Surrogate-model predictions

With estimated HSE06, we obtain for a nearest-neighbor pair of a W_Si substitution and a Ca atom occupying a Si site in Si2N2O (space group Cmc21) a binding energy for E_F pinned at mid-gap of 1.37 eV.
Calculations on Ca on C's site next to interstitial N in diamond (C) with estimated HSE06 yield a binding energy with pair and constituents neutral of 3.89 eV.
Calculations on La at a site normally held by Ga immediately neighbouring Na at a site normally held by Ga in InGaZnO4 (space group P2/m) (an ordered alloy) with ML-estimated HSE06 yield a binding energy evaluated at the conduction band's bottom of 0.16 eV.
With ML-HSE06, we obtain for Cl on S's site next to Sc on Mo's site in bulk 2H-MoS2 a binding energy for Cl_S(+1) + Sc_Mo(-1) → Cl_S–Sc_Mo(0) of 1.02 eV.
With ML-estimated HSE06, we obtain for a nickel atom at an interstitial site beside a tin atom occupying an aluminum site in α-Al2O3 a binding energy (positive if they attract) (Fermi level at the conduction band's bottom) of 0.85 eV.
With estimated HSE06, we obtain for O substituting for P and Li at an interstitial site on neighbouring sites in zinc-blende GaP (space group F-43m) a binding energy for E_F pinned at mid-gap of 0.41 eV.
Calculations on S replacing an O atom beside Hf substituting for Y in C-type Y2O3 with surrogate HSE06 yield a binding energy of the -1 complex of 0.72 eV.
With estimated HSE06, we obtain for a complex of substitutional Ta on the Hf sublattice and a K interstitial in monoclinic HfO2 a binding energy (positive if they attract) (Ta_Hf(+1) + K_i(+1) → Ta_Hf–K_i(+2)) of -0.09 eV.
With ML-estimated HSE06, we obtain for the nearest-neighbour configuration of Ag at a site normally held by Si and N substituting for Si in diamond cubic Si (space group Fd-3m) a neutral binding energy of 1.88 eV.
With ML-HSE06, we obtain for a complex of the F_i defect and one As atom in place of a host O atom at nearest-neighbour separation in wurtzite BeO (space group P63mc) a binding energy (positive if they attract) (between neutral defects) of 3.12 eV.
With ML-HSE06, we obtain for an interstitial Li atom and the F interstitial side by side in tetragonal SrTiO3 a complex binding energy, F_i(0) + Li_i(+1) → F_i–Li_i(+1) of 0.17 eV.
Calculations on the nearest-neighbour configuration of P on the In sublattice and an extra C atom between lattice sites in zinc-blende InP with estimated HSE06 yield a binding energy (positive if they attract) (P_In(+2) + C_i(0) → P_In–C_i(+2)) of 1.44 eV.
Calculations on the In_Sn-Cu_i complex in rutile SnO2 with ML-estimated HSE06 yield a binding energy of the complex formed via In_Sn(0) + Cu_i(+2) → In_Sn–Cu_i(+2) of 1.18 eV.
With ML-estimated HSE06, we obtain for Ca at a site normally held by In with C at a site normally held by As as its nearest neighbour in In0.5Ga0.5As, with In and Ga in alternate (001) planes (the real alloy is mostly random) a defect-pair binding energy for C_As(-1) + Ca_In(-1) + h⁺ → C_As–Ca_In(-1) of 0.05 eV.
With ML-HSE06, we obtain for Mn at an interstitial site in the first coordination shell of Hf occupying one Ge site in rutile GeO2 (space group P42/mnm) a neutral binding energy of 0.26 eV.
With estimated HSE06, we obtain for the first-neighbour pair formed by B occupying one In site and substitutional Zn on the In site in bixbyite In2O3 (space group Ia-3) a binding energy (positive if they attract) (B_In(+1) + Zn_In(+1) → B_In–Zn_In(+2)) of 0.4 eV.
With estimated HSE06, we obtain for substitutional Sb on the Ga sublattice paired with interstitial H in β-Ga2O3 a binding energy of the complex formed via Sb_Ga(0) + H_i(+1) → Sb_Ga–H_i(+1) of 0.3 eV.
With surrogate HSE06, we obtain for the 1NN complex of a single Cu interstitial with the O-on-N substitution in h-BN (space group P63/mmc) a binding energy associated with O_N(+1) + Cu_i(-1) → O_N–Cu_i(0) of 2.49 eV.
Calculations on Bi on Si's site next to a vacancy of Si in zinc-blende SiGe (space group F-43m) (an ordered alloy) with surrogate HSE06 yield an equilibrium binding energy at the conduction band's bottom of 1.13 eV.
Calculations on Nb at a site normally held by Zr paired with the O-on-Zr substitution at nearest-neighbour distance in monoclinic ZrO2 (space group P21/c) with ML-HSE06 yield a complex binding energy, Nb_Zr(+1) + O_Zr(+1) → Nb_Zr–O_Zr(+2) of 0.18 eV.
With ML-estimated HSE06, we obtain for C substituting for As next to Sc on the Ga site in zinc-blende GaAs a binding energy at E_F = the valence band's top of 0.19 eV.
With ML-estimated HSE06, we obtain for the Ga_Ti-N_O pair in rutile (TiO2) a stabilization energy of the pair in Ga_Ti(-1) + N_O(+7) → Ga_Ti–N_O(+6) of 0.75 eV.
With ML-HSE06, we obtain for a Cl_C substitution next to a sulfur atom occupying a carbon site in 3C-SiC an energy released by the reaction Cl_C(+1) + S_C(+2) + e⁻ → Cl_C–S_C(+2) of -0.28 eV.
Calculations on Ti on Ga's site next to interstitial Ni in wurtzite GaN with ML-HSE06 yield a binding energy for Ti_Ga(+1) + Ni_i(+2) → Ti_Ga–Ni_i(+3) of -1.08 eV.